compound; symmetry; method; predicted VBM–CBM gap [eV]
SrAg2O4; P42/mmc; ML-DD-RSH-CAM with spin-orbit coupling; 3.50